Estimated by a model fitted to DFT

When a cubic AlAs(110)/tetragonal CdSiAs2(110) stack is calculated with surrogate r2SCAN+rVV10, the work of separation is 1.7 J/m².
When a cubic Cu3Au(100)/CsCl-type NdCd(100) stack is calculated with surrogate r2SCAN+rVV10, the work of separation is 3.2 J/m².
When a monoclinic Nb2Se(001)/cubic BAs(110) stack is calculated with surrogate r2SCAN+rVV10 (remark: this method failed a lab check: work of separation), the work of separation is 1.1 J/m².
When P213 RhSi(111) on P4/mbm Nb3B2(110) is calculated with surrogate r2SCAN+rVV10, the work of separation is 4.6 J/m².
We ran surrogate r2SCAN+rVV10 on an orthorhombic NbB(010)/orthorhombic Fe3Al2Si4(021) stack and found that its work of separation is 4.2 J/m².
We ran surrogate r2SCAN+rVV10 on the Sb(0001)–CaO(110) interface (remark: this method failed a lab check: a work of adhesion's change between two substrates) and found that its work of separation is 0.6 J/m².
We ran surrogate r2SCAN+rVV10 on Pm-3m NdHg(111) on I4/mcm Hf2Si(001) and found that its work of separation is 2.7 J/m².
When an orthorhombic SrSn(111)/cubic HfC(100) stack is calculated with surrogate r2SCAN+rVV10, the work of separation is 1.3 J/m².
We ran surrogate r2SCAN+rVV10 on a L12 HfIr3(100)/cubic PbSe(100) stack (remark: this method failed a lab check: work of separation) and found that its work of separation is 2.5 J/m².
We ran surrogate r2SCAN+rVV10 on a cubic Ba3SnO(110)/tetragonal HgCdTe2(112) [zincblende (110)] stack (remark: this method failed a lab check: work of separation) and found that its work of separation is 1.1 J/m².
When the Pt3Sn(111)–MgWO4(010) interface is calculated with surrogate r2SCAN+rVV10 (remark: this method failed a lab check: a work of adhesion's change between two substrates), the work of separation is 0.7 J/m².
When a rhombohedral CuInO2(01-12)/CaFe2O4-type SrY2O4(100) stack is calculated with surrogate r2SCAN+rVV10, the work of separation is 1.3 J/m².
We ran surrogate r2SCAN+rVV10 on a monoclinic Y2Si2O7(010)/cubic Ca3SnO(110) stack and found that its work of separation is 1.9 J/m².
When a cubic TaC(100)/cubic KBr(110) stack is calculated with surrogate r2SCAN+rVV10 (remark: this method failed a lab check: work of separation), the work of separation is 0.5 J/m².
We ran surrogate r2SCAN+rVV10 on a rhombohedral CuGaO2(01-12)/trirutile MgSb2O6(001) stack and found that its work of separation is 1.2 J/m².
We ran surrogate r2SCAN+rVV10 on a fluorite CaF2(111)/tetragonal Bi2O2Te(101) stack and found that its work of separation is 0.3 J/m².
When R-3m B6As(01-12) on P-3m1 CaMg2Bi2(0001) is calculated with surrogate r2SCAN+rVV10, the work of separation is 1.2 J/m².
We ran surrogate r2SCAN+rVV10 on a cubic Ag2O(100)/rhombohedral MgAl2Se4(0001) stack and found that its work of separation is 0.6 J/m².
We ran surrogate r2SCAN+rVV10 on a hcp Tl(0001)/fcc Ag(100) stack and found that its work of separation is 1.5 J/m².
We ran surrogate r2SCAN+rVV10 on a fcc Pb(100)/hexagonal Na3Sb(10-10) stack (remark: this method failed a lab check: work of separation) and found that its work of separation is 0.4 J/m².
We ran surrogate r2SCAN+rVV10 on a pyrite-type PdAs2(100)/tetragonal GeO2(110) stack (remark: this method failed a lab check: work of separation) and found that its work of separation is 1.1 J/m².
We ran surrogate r2SCAN+rVV10 on a tetragonal Ti5Si4(001)/hexagonal C(0001) stack and found that its work of separation is 0.9 J/m².
When a tetragonal TaAs(103)/rhombohedral As(0001) stack is calculated with surrogate r2SCAN+rVV10, the work of separation is 0.6 J/m².
We ran surrogate r2SCAN+rVV10 on P63/mmc Sr(10-11) on I4/mcm Zr2Ni(101) and found that its work of separation is 1.6 J/m².